Neural-network predictions for real and hypothetical materials

Calculations on SrMn3WC2O11 (space group R-3m) with ML-r2SCAN+U shifted to the HSE06 gap yield a double refraction at long wavelengths of 0.137.

Calculations on Cd2Co(AsO4)2 (space group P-1) with ML-r2SCAN+U shifted to the HSE06 gap yield a double refraction at long wavelengths of 0.058.

With ML-r2SCAN shifted to the HSE06 gap, we obtain for Rb4Ru2OF10 (space group I4/mmm) a double refraction at long wavelengths of 0.91.

With ML-r2SCAN+rVV10 shifted to the HSE06 gap, we obtain for Lu4Sc3Sb3Se15 (space group Pnma) a double refraction at long wavelengths of 0.132.

Calculations on Cs2Li14Sn3O14 (space group Immm) with ML-r2SCAN shifted to the HSE06 gap yield a double refraction at long wavelengths of 0.0199.

Calculations on C14H4N2O8Zn2 (space group P42/mnm) with ML-r2SCAN+rVV10 shifted to the HSE06 gap yield a double refraction at long wavelengths of 0.28.

With ML-r2SCAN+U+rVV10 shifted to the HSE06 gap, we obtain for RbPbFe2Cl8 (space group P1) a double refraction at long wavelengths of 0.052.

Calculations on KGd2Te3WAuO16 (space group Cmcm) with ML-r2SCAN shifted to the HSE06 gap yield a double refraction at long wavelengths of 0.093.

With ML-r2SCAN+rVV10 shifted to the HSE06 gap, we obtain for C6H13FO5 (space group P21) a double refraction at long wavelengths of 0.031.

Calculations on AgScGeSeO2 (space group Cmcm) with ML-r2SCAN shifted to the HSE06 gap yield a double refraction at long wavelengths of 0.271.

With ML-r2SCAN shifted to the HSE06 gap, we obtain for ZnWS3F2 (space group Cmcm) a double refraction at long wavelengths of 0.53.

Calculations on HSr4(BO3)3 (space group Cmm2) with ML-r2SCAN shifted to the HSE06 gap yield a double refraction at long wavelengths of 0.030.

With ML-r2SCAN shifted to the HSE06 gap, we obtain for SrBaTiS4 (space group P21/m) a double refraction at long wavelengths of 0.050.

With ML-r2SCAN+rVV10 shifted to the HSE06 gap, we obtain for Na2SrZrS4 (space group P2/m) a double refraction at long wavelengths of 0.205.

Calculations on Fr4Rb3KBr8 (space group R-3m) with ML-r2SCAN+rVV10 shifted to the HSE06 gap yield a double refraction at long wavelengths of 0.0021.

Calculations on KGdMnS3 (space group Cmcm) with ML-r2SCAN+rVV10 shifted to the HSE06 gap yield a double refraction at long wavelengths of 0.182.

With ML-r2SCAN shifted to the HSE06 gap, we obtain for Ag2MgZrO4 (space group I-4m2) a double refraction at long wavelengths of 0.068.

With ML-r2SCAN shifted to the HSE06 gap, we obtain for Sr2CeO4 (space group Pbam) a double refraction at long wavelengths of 0.081.

With ML-r2SCAN+rVV10 shifted to the HSE06 gap, we obtain for C9H9F3N4O4 (space group C2/m) a double refraction at long wavelengths of 0.37.

Calculations on B2H2O4 (space group Pbca) with ML-r2SCAN+rVV10 shifted to the HSE06 gap yield a double refraction at long wavelengths of 0.090.

With ML-r2SCAN shifted to the HSE06 gap, we obtain for AgIrH6 (space group I-4m2) a double refraction at long wavelengths of 0.075.

With ML-r2SCAN shifted to the HSE06 gap, we obtain for Ba2SrCaAu2N2 (space group P-1) a double refraction at long wavelengths of 0.29.

With ML-r2SCAN+U shifted to the HSE06 gap, we obtain for NaMn2H2Si3LuO11 (space group P-1) a double refraction at long wavelengths of 0.0217.

With ML-r2SCAN shifted to the HSE06 gap, we obtain for Zn4Cu2GeSe4O15 (space group P63) a double refraction at long wavelengths of 0.068.

With ML-r2SCAN shifted to the HSE06 gap, we obtain for NaLiBe2As2 (space group P4/nmm) a double refraction at long wavelengths of 0.156.

With ML-r2SCAN shifted to the HSE06 gap, we obtain for Sr2BrClF2 (space group P4mm) a double refraction at long wavelengths of 0.0203.

With ML-r2SCAN+rVV10 shifted to the HSE06 gap, we obtain for C12H28Br12Cu6N4Pb (space group R-3) a double refraction at long wavelengths of 0.0181.

Calculations on Sc2NiIrO6 (space group P21/c) with ML-r2SCAN+U shifted to the HSE06 gap yield a double refraction at long wavelengths of 0.28.

Calculations on AgAlSi3O8 (space group P-1) with ML-r2SCAN shifted to the HSE06 gap yield a double refraction at long wavelengths of 0.0117.

Calculations on Ba3MgTe4 (space group Cmmm) with ML-r2SCAN+rVV10 shifted to the HSE06 gap yield a double refraction at long wavelengths of 0.0195.

With ML-r2SCAN+rVV10 shifted to the HSE06 gap, we obtain for ZrHg2S3O (space group P2/m) a double refraction at long wavelengths of 0.29.

Calculations on Cs14Ba6U7TeS26 (space group P-1) with ML-r2SCAN+rVV10 shifted to the HSE06 gap yield a double refraction at long wavelengths of 0.100.